Estimates, from a fitted model

For each compound: ML-estimated ΔH_f [eV/atom]; ML-estimated average volume per atom [Å³]
CaO2: -2.26 12.15
AgIn2Te3Cl: -0.49 31.8
HoRh3: -0.56 16.20
K2MnO3: -1.90 15.42
NaBr0.99Cl0.01O3: -0.69 15.09
FeSbF8: -2.37 13.94
Ba3LaCo3OF13: -3.36 14.64
CrB6O12: -2.40 11.82
CaSe2: -1.49 25.4
CsSrCrF6: -3.45 16.99
Nb0.5V0.5C0.96: -0.64 10.20
CoH6MoO7: -1.29 9.63
Ga4As3: -0.34 21.9
La3VO7: -3.48 15.24
Zn(AsCl6)Cl: -0.86 27.4
Hf4.222C0.92N0.08: -0.53 18.70